Calculated results with some random noise added

HfO2 (Pca21), N_O substitution
functional: approximate HSE06
transition level above valence band (0/-1): 1.79 eV